We note that BrF (bromine monofluoride) has an ML-estimated melting temperature of 250 K.